Surrogate-model predictions

At the ML-HSE06 level, B at a Si site next to a P_O substitution in α-quartz SiO2 shows a reaction energy gain for B_Si(0) + P_O(+2) → B_Si–P_O(+2) of 4.7 eV. At the ML-predicted HSE06 level, the Be-on-In substitution adjacent to Sc on the In sublattice in bixbyite In2O3 shows a binding energy of the neutral pair of 0.18 eV. According to ML-predicted HSE06, substitutional boron on the germanium sublattice paired with interstitial sodium in diamond-cubic Ge (Fd-3m) has a binding energy of the pair in charge state 0 of 0.26 eV. At the ML-predicted HSE06 level, substitutional titanium on the aluminum sublattice beside beryllium substituting for aluminum in α-Al2O3 (R-3c) shows a defect-pair binding energy for Be_Al(0) + Ti_Al(+1) → Be_Al–Ti_Al(+1) of 0.29 eV.